Machine-learning estimates for known or invented materials (not calculations)

With ML-r²SCAN+rVV10, we obtain for amorphous Ta84Fe16 oxide (remark: a learned potential made the glass) a gravimetric density of 7.35 g/cc.
With ML-r²SCAN+rVV10, we obtain for TiO2-Nb2O5-Ta2O5 glass (24.1 mol% Nb2O5 and 2.5 mol% Ta2O5, balance TiO2) (remark: a learned potential made the glass) a gravimetric density of 4.36 g/cc.
Calculations on SiO2-ZnO-In2O3 glass (42.4 mol% ZnO and 1 mol% In2O3, balance SiO2) with ML-r²SCAN+rVV10 (remark: a learned potential made the glass) yield a gravimetric density of 3.40 g/cc.
Calculations on Ge39Sb61 glass with ML-r²SCAN+rVV10 (remark: a learned potential made the glass) yield a gravimetric density of 5.86 g/cc.
Calculations on Si0.41Al0.27B0.21Ca0.11OxNy glass (N/(N+O) = 0.29) with ML-r²SCAN+rVV10 (remark: a learned potential made the glass) yield a gravimetric density of 2.64 g/cc.
With ML-r²SCAN, we obtain for amorphous Fe66B20Hf14 (remark: a learned potential made the glass) a gravimetric density of 9.02 g/cc.
With ML-r²SCAN+rVV10, we obtain for Zr0.63Si0.23Hf0.14OxNy glass (N/(N+O) = 0.5) (remark: a learned potential made the glass) a gravimetric density of 5.73 g/cc.
Calculations on Al2O3-HfO2-Nb2O5-SiO2 glass (32.4 mol% Al2O3, 19.1 mol% SiO2 and 14.7 mol% Nb2O5, balance HfO2) with ML-r²SCAN+rVV10 (remark: a learned potential made the glass) yield a gravimetric density of 4.99 g/cc.
With ML-r²SCAN+rVV10, we obtain for Ge11Sb6Se39Te44 glass (remark: a learned potential made the glass) a gravimetric density of 5.09 g/cc.
With ML-r²SCAN, we obtain for Co45Fe21P26Zr8 glass (remark: a learned potential made the glass) a gravimetric density of 7.40 g/cc.
Calculations on amorphous Ti53Si47 with ML-r²SCAN (remark: a learned potential made the glass) yield a gravimetric density of 4.27 g/cc.
Calculations on Bi25Ge68Te7 glass with ML-r²SCAN+rVV10 (remark: a learned potential made the glass) yield a gravimetric density of 6.30 g/cc.
Calculations on Co77Hf23 glass with ML-r²SCAN (remark: a learned potential made the glass) yield a gravimetric density of 11.02 g/cc.
Calculations on As33Ba39S28 glass with ML-r²SCAN+rVV10 (remark: a learned potential made the glass) yield a gravimetric density of 4.81 g/cc.
With ML-r²SCAN+rVV10, we obtain for ZnO-WO3-GeO2-SiO2 glass (26 mol% WO3, 14 mol% GeO2 and 8 mol% SiO2, balance ZnO) (remark: a learned potential made the glass) a gravimetric density of 5.45 g/cc.
Calculations on W0.53Ba0.47OxNy glass (N/(N+O) = 0.28) with ML-r²SCAN+rVV10 (remark: a learned potential made the glass) yield a gravimetric density of 6.33 g/cc.
With ML-r²SCAN+rVV10, we obtain for amorphous K2Te48Mg50 (remark: a learned potential made the glass) a gravimetric density of 4.07 g/cc.
With ML-r²SCAN, we obtain for Ga62P38 glass (remark: a learned potential made the glass) a gravimetric density of 4.78 g/cc.
Calculations on amorphous Ge38Te40P22 with ML-r²SCAN+rVV10 (remark: a learned potential made the glass) yield a gravimetric density of 4.97 g/cc.
Calculations on HfO2-SrO-Nb2O5 glass (28.1 mol% SrO and 8.1 mol% Nb2O5, balance HfO2) with ML-r²SCAN+rVV10 (remark: a learned potential made the glass) yield a gravimetric density of 7.27 g/cc.
With ML-r²SCAN+rVV10, we obtain for Si0.65Mg0.15Al0.13Ca0.07OxNy glass (N/(N+O) = 0.57) (remark: a learned potential made the glass) a gravimetric density of 2.91 g/cc.
With ML-r²SCAN+rVV10, we obtain for amorphous Hf51La32Sn17 oxide (remark: a learned potential made the glass) a gravimetric density of 7.81 g/cc.
Calculations on PbO-Na2O-In2O3-SnO2 glass (20.9 mol% SnO2, 18.3 mol% Na2O and 12.4 mol% In2O3, balance PbO) with ML-r²SCAN+rVV10 (remark: a learned potential made the glass) yield a gravimetric density of 6.69 g/cc.
Calculations on Si0.42Al0.29Y0.23B0.06OxNy glass (N/(N+O) = 0.49) with ML-r²SCAN+rVV10 (remark: a learned potential made the glass) yield a gravimetric density of 3.53 g/cc.